## Rh2CoGa (P4/mmm)
ML-DFT-r2SCAN results
mean sound speed: 3.2 km/s

## CaZrNiSi2 (C2/m)
ML-DFT-r2SCAN results
mean sound speed: 4.2 km/s

## Ba2Al2Sb (Cmmm)
ML-r2SCAN+rVV10 results
mean sound speed: 2.5 km/s

## GaRhN (P1)
ML-DFT-r2SCAN results
mean sound speed: 3.3 km/s